{"compound": "tetragonal ZrRhGa₃Ge", "space_group": "I4mm", "method": "ML-r2SCAN", "free-carrier plasma frequency [eV]": 3.85}